# A fitted model's guesses for real and hypothetical materials (not calculations)

ScNbNi2Sn2 in No. 160, temperature: 300
functional: ML-DFT-r2SCAN
mean κ_lat at 300 K with no phonon–isotope scattering (r2SCAN phonon BTE): 12.9 W/mK

Si–Y–O glass (26.1 at.% Si, 8.7 at.% Y and 65.2 at.% O)
functional: ML-DFT-r2SCAN
remark: a learned potential made the glass
form. energy: -3.12 eV/atom

Rb5K19Se12 in No. 189
functional: ML-HSEsol
formation energy: -1.20 eV/atom

Fe2CrTh4N7(107) surface in No. 71
functional: ML-r2SCAN+rVV10
work function φ: 3.22 eV

SrAl2ThO6 in I4/mmm
functional: ML-DFT-r2SCAN
ε_∞ (r2SCAN): 4.09

Si–Sr–Al–Ti–O glass (24.4 at.% Si, 5.7 at.% Sr, 3.6 at.% Al, 2.2 at.% Ti and 64.2 at.% O)
functional: an ML model of a learned potential
density: 2.67 g/cm³

Zr3CuNi2Sb2As4 in No. 164
functional: ML-PBEsol + SOC
bulk resistivity at room temperature: 43.7 μΩ-cm

Rb2CdGeSe4 in No. 121
functional: ML-DFT-r2SCAN
remark: without LO-TO splitting
highest Γ-point phonon frequency: 276 cm⁻¹

GeSe2(001) surface in No. 14
functional: an ML model of the study of adsorption in HSE06 (starting from r2SCAN+rVV10's structures)
ΔE_ads(CO) at the HSE06 level: 0.02 eV

Ru2PtAl(100) surface in No. 225
functional: ML-DFT-r2SCAN
work function φ: 4.70 eV

β-Al0.5In0.5GaO3/β-In0.25Ga1.75O3 heterostructure, pseudomorphic on β-Al0.5Ga1.5O3(001)
functional: an ML model of a dielectric-dependent hybrid + SOC
remark: this method failed a lab check
conduction band offset E_c(β-In0.25Ga1.75O3) − E_c(β-Al0.5In0.5GaO3): -0.10 eV

Nb–W–Ta–O glass (12.7 at.% Nb, 10.6 at.% W, 3.8 at.% Ta and 72.9 at.% O)
functional: ML-DFT-r2SCAN
remark: a learned potential made the glass
DC dielectric constant: 16.2